Properties predicted by machine learning (not calculations):

ML-HSE run on Gd12 N4 O3 Se9 [P2_1/m, #11] finished: predicted band gap Eg = 2.03 eV